Estimates for ideal, clean interfaces

{"formula": "Pb(111) on W2C(111) (ζ-Fe2N structure)", "xc": "estimated r²SCAN+rVV10", "remark": "this method has passed no lab check, and failed one on pairs that react", "work of separation [J/m²]": 2}
{"formula": "Gd₃BiO₃ (100) on a Ba₃V₂O₈ (01-12) substrate", "xc": "estimated r²SCAN+rVV10", "work of separation [J/m²]": 1.2}